TiBr4 (space group C2/c) was studied in ML-r²SCAN shifted to the HSE06 gap, where its photon energy at which the direct absorption coefficient reaches 1 μm⁻¹ equals 3.47 eV. Within ML-r²SCAN shifted to the HSE06 gap, Mn₂InCr₃Se₈ (space group R3̄m) is found to have a photon energy at which the direct absorption coefficient reaches 1 μm⁻¹ of 1.71 eV. Within ML-r²SCAN+U shifted to the HSE06 gap, MnTeO₃ (space group Pnma) is found to have a photon energy at which the direct absorption coefficient reaches 1 μm⁻¹ of 4.16 eV. Within ML-r²SCAN shifted to the HSE06 gap, FrTl(BH₄)₂ (space group R3̄m) is found to have a photon energy at which the direct absorption coefficient reaches 1 μm⁻¹ of 5.65 eV. Sc₃TiGa₉Bi₃O₂₄ (space group P2/c) was studied in ML-r²SCAN shifted to the HSE06 gap, where its photon energy at which the direct absorption coefficient reaches 1 μm⁻¹ equals 2.43 eV. Within ML-r²SCAN+rVV10 shifted to the HSE06 gap, HfO₂Br₂ (space group C2/m) is found to have a photon energy at which the direct absorption coefficient reaches 1 μm⁻¹ of 4.07 eV. Mg₂In₂Te₅ (space group P3̄m1) was studied in ML-r²SCAN+rVV10 shifted to the HSE06 gap, where its photon energy at which the direct absorption coefficient reaches 1 μm⁻¹ equals 1.48 eV. Within ML-r²SCAN shifted to the HSE06 gap, Ca₃La₄O₉ (space group R3) is found to have a photon energy at which the direct absorption coefficient reaches 1 μm⁻¹ of 5.29 eV. CsTlF₂ (space group C2/m) was studied in ML-r²SCAN shifted to the HSE06 gap, where its photon energy at which the direct absorption coefficient reaches 1 μm⁻¹ equals 4.85 eV. BaBi3Sm3YO12 (space group P1) was studied in ML-r²SCAN+U shifted to the HSE06 gap, where its photon energy at which the direct absorption coefficient reaches 1 μm⁻¹ equals 1.49 eV. Within ML-r²SCAN+rVV10 shifted to the HSE06 gap, In₂TeSe₂ (space group I4₁md) is found to have a photon energy at which the direct absorption coefficient reaches 1 μm⁻¹ of 2.29 eV. Na₂Ca₆Mn₂Ru₂O₁₇ (space group P6₃/mmc) was studied in ML-r²SCAN+U shifted to the HSE06 gap, where its photon energy at which the direct absorption coefficient reaches 1 μm⁻¹ equals 2.30 eV. Within ML-r²SCAN+rVV10 shifted to the HSE06 gap, ZrTa₂O₇ (space group P1̄) is found to have a photon energy at which the direct absorption coefficient reaches 1 μm⁻¹ of 4.97 eV. SrSi₂B₇O₁₃F₅ (space group C2/c) was studied in ML-r²SCAN shifted to the HSE06 gap, where its photon energy at which the direct absorption coefficient reaches 1 μm⁻¹ equals 9.02 eV. KTl(BH4)2 (space group R-3m) was studied in ML-r²SCAN shifted to the HSE06 gap with spin–orbit coupling, where its photon energy at which the direct absorption coefficient reaches 1 μm⁻¹ equals 5.29 eV. Within ML-r²SCAN shifted to the HSE06 gap, LiMgGaMo3O12 (space group P-1) is found to have a photon energy at which the direct absorption coefficient reaches 1 μm⁻¹ of 5.15 eV. PbHfGe2O7 (space group C2) was studied in ML-r²SCAN shifted to the HSE06 gap with spin–orbit coupling, where its photon energy at which the direct absorption coefficient reaches 1 μm⁻¹ equals 4.49 eV. Within ML-r²SCAN shifted to the HSE06 gap, CaOsF6 (space group R-3) is found to have a photon energy at which the direct absorption coefficient reaches 1 μm⁻¹ of 2.53 eV. H19C29SN4O2F7 (space group Pmc21) was studied in ML-r²SCAN+rVV10 shifted to the HSE06 gap, where its photon energy at which the direct absorption coefficient reaches 1 μm⁻¹ equals 2.90 eV. Within ML-r²SCAN+rVV10 shifted to the HSE06 gap, V₂H₁₀Se₁₀O (space group P4/nbm) is found to have a photon energy at which the direct absorption coefficient reaches 1 μm⁻¹ of 1.82 eV. Within ML-r²SCAN shifted to the HSE06 gap, Na₂₁Li₃Br₇ClO₈ (space group Pm3̄m) is found to have a photon energy at which the direct absorption coefficient reaches 1 μm⁻¹ of 3.96 eV. UVS₅ (space group Pbcm) was studied in ML-r²SCAN+U shifted to the HSE06 gap, where its photon energy at which the direct absorption coefficient reaches 1 μm⁻¹ equals 1.36 eV. RaCoMo₂P₆O₂₂ (space group Pnma) was studied in ML-r²SCAN+U shifted to the HSE06 gap, where its photon energy at which the direct absorption coefficient reaches 1 μm⁻¹ equals 2.31 eV. BaMnO4 (space group P212121) was studied in ML-r²SCAN+U shifted to the HSE06 gap, where its photon energy at which the direct absorption coefficient reaches 1 μm⁻¹ equals 1.76 eV. Tl₂SrBr₆ (space group P2₁/c) was studied in ML-r²SCAN+rVV10 shifted to the HSE06 gap, where its photon energy at which the direct absorption coefficient reaches 1 μm⁻¹ equals 2.28 eV. FeCrSb₄O₁₂ (space group P1) was studied in ML-r²SCAN+U shifted to the HSE06 gap, where its photon energy at which the direct absorption coefficient reaches 1 μm⁻¹ equals 1.96 eV. Within ML-r²SCAN shifted to the HSE06 gap, Sc4O3N2 (space group Cmcm) is found to have a photon energy at which the direct absorption coefficient reaches 1 μm⁻¹ of 3.39 eV. Sn₂CuPaSe₅ (space group Cmc2₁) was studied in ML-r²SCAN shifted to the HSE06 gap with spin–orbit coupling, where its photon energy at which the direct absorption coefficient reaches 1 μm⁻¹ equals 1.33 eV. AcInGeBr₆ (space group P312) was studied in ML-r²SCAN+rVV10 shifted to the HSE06 gap, where its photon energy at which the direct absorption coefficient reaches 1 μm⁻¹ equals 3.76 eV. Within ML-r²SCAN+rVV10 shifted to the HSE06 gap, Rb₅NbO₄F₂ (space group Amm2) is found to have a photon energy at which the direct absorption coefficient reaches 1 μm⁻¹ of 5.84 eV. Within ML-r²SCAN shifted to the HSE06 gap, Ba₂(CO₂)F₂ (space group P3̄m1) is found to have a photon energy at which the direct absorption coefficient reaches 1 μm⁻¹ of 6.54 eV. Y₂SiWO₈ (space group I4̄) was studied in ML-r²SCAN shifted to the HSE06 gap, where its photon energy at which the direct absorption coefficient reaches 1 μm⁻¹ equals 4.79 eV.